C₈H₃BrS₄Zn in #14 by ML-r2SCAN+SOC -> spin-splitting strength α in the conduction band 0.0000 eV Å
potassium actinium gold sulfide (K₃AcAu₂S₆) in #12 by ML-r2SCAN+SOC -> spin-splitting strength α in the conduction band 0.0000 eV Å
Sb3S4F in P21/c by ML-r2SCAN+SOC -> spin-splitting strength α in the conduction band 0.0000 eV Å
C₁₆H₁₁FCl₂O₂ in #2 by ML-r2SCAN+SOC -> spin-splitting strength α in the conduction band 0.0000 eV Å
Mg3NiBiF11 in P212121 by ML-r2SCAN+SOC -> spin-splitting strength α in the conduction band 0.2120 eV Å
Sn2ZrS6 in C2/m by ML-r2SCAN+SOC -> spin-splitting strength α in the conduction band 0.0000 eV Å
hexagonal Ho(OH)₃ by ML-r2SCAN+SOC -> spin-splitting strength α in the conduction band 0.0000 eV Å
Rb₄GeS₄ in #137 by ML-r2SCAN+SOC -> spin-splitting strength α in the conduction band 0.0000 eV Å
Sr₇Si₃Sn₃Ge₆O₃₁ in #8 by ML-r2SCAN+SOC -> spin-splitting strength α in the conduction band 0.0549 eV Å
K₆SrP₆H₁₂Pd₇ in #148 by ML-r2SCAN+SOC -> spin-splitting strength α in the conduction band 0.0000 eV Å
zinc erbium oxide (ZnEr₂O₄) in #62 by ML-r2SCAN+SOC -> spin-splitting strength α in the conduction band 0.0000 eV Å
barium molybdenum oxide (BaMoO₄) in #11 by ML-r2SCAN+SOC -> spin-splitting strength α in the conduction band 0.0000 eV Å